# Neural-network predictions for materials that may not exist (not simulated directly)

rhombohedral HfTa$_{2}$In$_{2}$ (01$\bar{1}$8) surface [R$\bar{3}$m] / ML-r2SCAN / work function: 4.21 eV
amorphous Ge17Sb2Se81 / ML-r2SCAN+D3 (remark: a learned potential made the glass) / formation energy: -0.07 eV/atom
P$_{80}$Se$_{20}$ glass / ML-r2SCAN+rVV10 (remark: a learned potential made the glass) / formation energy: 0.05 eV/atom
Sn$_{0.61}$Si$_{0.39}$O$_{1.29}$N$_{0.48}$ glass / ML-r2SCAN+rVV10 (remark: a learned potential made the glass) / Young's modulus: 102 GPa